Predictions of a model fitted to DFT for known or invented materials:

Formula, Theory, Remark, Work of interfacial separation [J m-2]
P63mc BeO(10-10) on R3m InGaZnO4(11-20), ML-r²SCAN+rVV10, this method failed a lab check, 1.0
"hexagonal MoSe2(0001) covered by skutterudite IrSb3(110), coincidence cell 2", ML-r²SCAN+rVV10, this method failed a lab check, 0.5
Fm-3m NaF(100) on Pmna PdP2O6(010), ML-r²SCAN+rVV10, this method failed a lab check, 0.2
β-BaCu4S3(011) covered by orthorhombic GeSe(100), ML-r²SCAN+rVV10, this method failed a lab check, 0.5
tetragonal WB(001) covered by monoclinic MgWO4(010), ML-r²SCAN+rVV10, this method failed a lab check, 1.2
tetragonal Ni2B(110) covered by TiSi2(010) [Fddd], ML-r²SCAN+rVV10, this method failed a lab check, 4.4
orthorhombic Bi2S3(100) covered by cubic ZnS(100), ML-r²SCAN+rVV10, this method failed a lab check, 0.5
δ-NbN(100) covered by tetragonal Fe2B(001), ML-r²SCAN+rVV10, this method failed a lab check, 3.2
"P63mc AlN(10-10) on P4/mbm RbAlF4(001), fit 2", ML-r²SCAN+rVV10, this method failed a lab check, 0.2
cubic YB6(111) covered by hexagonal Co(0001), ML-r²SCAN+rVV10, this method failed a lab check, 3.1
Fm-3m LaMg3(111) on C2/c Bi2Ti4O11(100), ML-r²SCAN+rVV10, this method failed a lab check, 2.5
orthorhombic Ni3B(010) covered by orthorhombic PdSi(101), ML-r²SCAN+rVV10, this method failed a lab check, 4.2
cubic AlAs(100) covered by perovskite LaLuO3(001), ML-r²SCAN+rVV10, this method failed a lab check, 1.8
rhombohedral Ni3S2(10-11) covered by zircon-type NbBO4(110), ML-r²SCAN+rVV10, this method failed a lab check, 0.6
"zircon-type HfSiO4(110) covered by trigonal Se(10-10), coincidence cell 2", ML-r²SCAN+rVV10, this method failed a lab check, 0.3
tetragonal HgCdTe2(001) [zincblende (100)] covered by half-Heusler YNiSb(110), ML-r²SCAN+rVV10, this method failed a lab check, 1.3